Crystal	Space group	Method	Remark	Estimated bandgap energy [eV]
CsSn2Nb3O10	#26	ML-HSE06 hybrid DFT	-	2.4
CaSnF6	#123	ML-HSE06 hybrid DFT	-	7.9
Rb4In2SiTa2O12	P-3m1	ML-G0W0 with spin-orbit coupling	-	5.4
LiBe2AlSn4Se8Cl8	#1	ML-HSE06 hybrid DFT	-	2.5
Sr3Ga2O6	#4	ML-HSE06 hybrid DFT	-	4.6
V3H2F6	P-1	ML-HSE06 hybrid DFT	-	1.4
MgZnS2	#122	ML-HSEsol	-	3.9
Cs3Na2Al3GeF18	#160	ML-GW (G₀W₀@r2SCAN)	-	11.1
Ti6H4Hg8O3	#15	ML-HSE06 hybrid DFT	-	0.0
Zr3Cu2H7Rh2	#225	ML-HSE06 hybrid DFT	-	0.0
CuPd2F6	#14	ML-GW (G₀W₀@r2SCAN)	-	2.9
CsBaPdH3	#10	ML-GW (G₀W₀@r2SCAN)	-	2.5
BaAu3GaS4	#61	ML-HSE06 hybrid DFT	-	2.7
Na6Ca2Be3Sn4S16	I-4	ML-QSGW	-	5.0
Te6RuRh2	#205	ML-HSE06 hybrid DFT	-	0.0
Cd2BeO3	#44	ML-HSE06 hybrid DFT	-	1.8
Li5Ce5Ge4N12	#117	ML-HSE06 hybrid DFT	-	2.4
KNaWO3	C2/c	ML-HSE06 hybrid DFT	-	1.9
KGa2Br7	#33	ML-HSE06 hybrid DFT	-	4.5
RbRh(SO4)2	#12	ML-HSE06 hybrid DFT	-	3.5
RbLi7O4	#14	ML-HSE06 hybrid DFT	-	5.7
CuInAlO4	Imma	ML-HSE06 hybrid DFT	-	3.2
SnSiSe4	#112	ML-HSE06 hybrid DFT	-	1.3
CsEr3O5	#62	ML-G0W0 with spin-orbit coupling	4f levels left out	5.8
Cs4Br3Cl	#65	ML-HSE06 hybrid DFT	-	5.6
PtTcO4	#109	ML-HSE06 with spin-orbit coupling	-	1.3
Be2Cd2SeSO10	#1	ML-HSE06 hybrid DFT	-	4.7
TlSmP2O7	P-1	ML-HSE06 hybrid DFT	4f levels left out	5.9
Cs3K2NaMo3O12	P-1	ML-HSE06 hybrid DFT	-	5.9
Li3Ac2PuTe6	#5	ML-HSE06 hybrid DFT	-	1.8
Li4CoPoO6	#5	ML-HSE06 hybrid DFT	-	2.1
CsCoWO4(SO4)	#82	ML-HSE06 hybrid DFT	-	3.2